{"compound": "monoclinic Ca3Al2P4", "space_group": "C2/c", "system": "Ge replacing P (GeP)", "method": "ML-DFT-HSE06", "remark": "further charges may be stable", "(0/-1) CTL above the VBM [eV]": 0.6}
{"compound": "triclinic Ca2Al2Si2SnN7", "space_group": "P-1", "method": "ML-DFT-r2SCAN", "shear modulus G [GPa]": 81}
{"compound": "monoclinic Tm3Al7C2N2O16", "space_group": "C2/c", "method": "ML-r2SCANh", "remark": "without LO-TO splitting", "ω_max(Γ) [cm^-1]": 1733}
{"compound": "tetragonal YbHf9Ti6B5As9", "space_group": "P4/nmm", "method": "ML-DFT-r2SCAN", "incompressibility [GPa]": 147}
{"compound": "(10-2)-oriented monoclinic potassium hexachlorotellurate surface", "method": "ML-r2SCAN+rVV10", "surface energy [J m-2]": 0.2}
{"compound": "(111)-oriented orthorhombic Ho2Ni2Bi surface", "space_group": "Cmmm", "method": "ML-DFT-r2SCAN", "WF [eV]": 3.7}
{"compound": "BaTiO3/Sr0.5Ca0.5ZrO3 on LaGaO3(001)", "method": "an ML model of a dielectric-dependent hybrid with spin–orbit coupling", "remark": "this method failed a lab check", "VBO (BaTiO3 − Sr0.5Ca0.5ZrO3) [eV]": 0.8}
{"compound": "a-Zn29Si6Se29S36", "method": "ML-r2SCAN+rVV10", "remark": "a learned potential made the glass", "mass per unit volume [g/cm³]": 3.6}
{"compound": "triclinic PaTa2B3O12", "space_group": "P-1", "method": "ML-DFT-HSE06", "estimated bandgap energy [eV]": 4.6}
{"compound": "monoclinic Mg2CdSe3", "space_group": "Cc", "system": "Ge replacing Se (GeSe)", "method": "ML-r2SCAN+rVV10 with HSE06 band edges", "remark": "further charges may be stable", "(0/-1) CTL above the VBM [eV]": 2.0}
{"compound": "tetragonal PrBi2O4I", "space_group": "P4/mmm", "method": "ML-DFT-r2SCAN", "remark": "without LO-TO splitting", "ω_max(Γ) [cm^-1]": 508}
{"compound": "monoclinic Ca3TiO5", "space_group": "P2_1", "method": "ML-DFT-HSE06", "estimated bandgap energy [eV]": 4.7}